Estimates, from a fitted model

AgPbSe3's ML-estimated band-gap energy is 0.54 eV.

CaW4O9's ML-estimated band-gap energy is 0.87 eV.

Pb0.63Ge0.37Se's ML-estimated band-gap energy is 0.38 eV.

Na4Mg0.99Hg0.01Ge2Se6's ML-estimated band-gap energy is 2.35 eV.

I14H5F4Mo2's ML-estimated band-gap energy is 1.37 eV.

KZn4B2.88Eu0.12O9's ML-estimated band-gap energy is 1.87 eV.

Ia-3 Zn0.45Be2.55N2's ML-estimated band-gap energy is 4.29 eV.

R3 Na2SiSe0.05Te0.95O6's ML-estimated band-gap energy is 4.41 eV.

Ba2InIO3's ML-estimated band-gap energy is 2.99 eV.

YCd3P3's ML-estimated band-gap energy is 0.27 eV.

Ba2YGaS5's ML-estimated band-gap energy is 3.79 eV.

FeMo3S3.87Rh0.13's ML-estimated band-gap energy is 0.62 eV.